Rough figures, taken from calculations and perturbed at random

Formula	Case	Functional	Remark	Binding energy (positive if they attract) (Mg_Zr(+1) + Y_Zr(0) → Mg_Zr–Y_Zr(+1)) [eV]
monoclinic ZrO2	nearest-neighbor pair of Y on the Zr site and Mg replacing a Zr atom	approximate HSE06	the host may rearrange around Mg_Zr–Y_Zr(+1); the host may rearrange around Mg_Zr(+1)	0.92